{"compound": "Zn(0001)/1L-antimonene", "method": "ML-r²SCAN+rVV10", "Wad (unrelaxed) [J m-2]": 0.47}
{"compound": "SrMnIr2F8", "space_group": "P-1", "method": "ML-r²SCAN+U+rVV10", "CBM effective mass [m_0]": 1.80}
{"compound": "(010)-oriented Ag2CdGeO2S2 surface", "space_group": "Cc", "system": "from the bulk band edges", "method": "ML-HSE", "ionization potential [eV]": 6.65}
{"compound": "Ca5Sr3O", "space_group": "Cmcm", "method": "ML-HSE", "ΔEf [eV per atom]": -0.58}
{"compound": "Na6SeS2", "space_group": "Fm-3m", "system": "S_i defect, defect formation energy minimized over growth conditions", "method": "ML-r²SCAN+rVV10 with HSE06 band edges", "remark": "further charges may be stable", "formation energy ΔEf with the Fermi level at the center of the bandgap [eV]": 0.95}
{"compound": "ReB2/Si(111) contact, with Al segregated at the interface", "method": "ML-r²SCAN with HSE06 band edges", "remark": "this method failed a lab check", "ΦBn [eV]": 0.49}
{"compound": "InAs0.9375Sb0.0625/In0.75Al0.25Sb on InSb(110)", "method": "ML-HSE06 with spin–orbit coupling", "remark": "this method failed a lab check", "VBM of the first layer relative to the second layer [eV]": -0.14}
{"compound": "Pd(111) on top of B-terminated ScB2(11−21)", "method": "ML-r²SCAN+rVV10", "remark": "this method failed a lab check", "ideal work of separation (W_sep) [J m-2]": 4.43}
{"compound": "CsBS3", "space_group": "P21/c", "method": "ML-r²SCAN, without spin-orbit coupling, over all directions", "CBM effective mass [m_0]": 2.8}
{"compound": "(10-14)-oriented K2BaMo2O8 surface", "space_group": "R-3m", "method": "ML-r²SCAN+rVV10", "ionization potential [eV]": 6.84}
{"compound": "ScTaON2", "space_group": "C2/m", "method": "ML-r²SCAN+rVV10", "shear modulus [GPa]": 103}
{"compound": "Ag3AlSiO5", "space_group": "C2221", "method": "ML-r²SCAN", "predicted band gap [eV]": 0.95}
{"compound": "SrZrF6", "space_group": "Cmme", "system": "Li_Sr defect", "method": "ML-r²SCAN with HSE06 band edges", "remark": "further charges may be stable", "acceptor ionization energy (-/0) [eV]": 2.49}
{"compound": "wurtz-stannite Ag2CdSiS4", "system": "O_i defect", "method": "an ML model of the study of a defect (r²SCAN, against HSE06's band edges)", "remark": "further charges may be stable", "mid-gap defect formation energy in the most favourable chemical-potential limit [eV]": 2.25}
{"compound": "Er2Mn3Co4B6", "space_group": "R-3m", "system": "V_B⁰ defect, B-rich regime", "method": "ML-r²SCAN", "formation enthalpy [eV]": 1.99}
{"compound": "Ca2Ag3Ge", "space_group": "Fmmm", "method": "ML-r²SCAN", "ΔEf [eV per atom]": -0.34}
{"compound": "(100)-oriented WIrBe4 surface", "space_group": "F-43m", "method": "ML-r²SCAN", "E_surf [J m-2]": 3.07}
{"compound": "TiAl on AlSb(110)", "method": "ML-r²SCAN", "interface energy [J m-2]": 0.93}
{"compound": "TmFe3C", "space_group": "Pm-3m", "system": "V_Tm⁰ defect, Tm-rich regime", "method": "ML-r²SCAN", "formation enthalpy [eV]": 3.64}
{"compound": "non-crystalline Bi0.76Nb0.1Pb0.08W0.06Ox", "method": "ML-r²SCAN+rVV10", "remark": "a learned potential made the glass", "modulus of elasticity in tension [GPa]": 41.9}
{"compound": "SiGe (Ge fraction 0.1875)/In0.125Al0.25Ga0.625As on a (001) Si substrate", "method": "ML-HSE06 with spin–orbit coupling", "remark": "this method failed a lab check", "CBM of the second layer relative to the first layer [eV]": 0.31}
{"compound": "InAs0.125P0.875/In0.125Ga0.875As0.6875Sb0.3125 on CdS0.9375Te0.0625(110)", "method": "ML-HSE06 with spin–orbit coupling", "remark": "this method failed a lab check", "VBM of the first layer relative to the second layer [eV]": -0.70}
{"compound": "LaIr5 on InAlAs2(110)", "method": "ML-r²SCAN with HSE06 band edges", "remark": "this method failed a lab check", "ΦBn [eV]": 0.42}
{"compound": "non-crystalline lanthanum silicon oxynitride (La0.66Si0.34O0.942N0.485)", "method": "ML-r²SCAN", "remark": "a learned potential made the glass", "form. energy [eV per atom]": -2.71}